Machine-learning estimates, not calculations

MgO, Ge in interstitial configuration in the +4 charge state, rock-salt
functional: ML-predicted r2SCAN
migration barrier: 2.39 eV

BAs (F-43m), vacancy-mediated lanthanum diffusion, zinc-blende, on B's site, paired with a vacancy of B, charge -3
functional: estimated r2SCAN
rate-limiting migration barrier: 3.8 eV